A dilute Si solute in Au in Fm-3m was studied in ML-r2SCAN, where its ΔH_sol (elemental solute reference) equals 0.98 eV.

Within ML-r2SCAN, an isolated W impurity in face-centered cubic V is found to have a ΔH_sol (elemental solute reference) of -0.15 eV.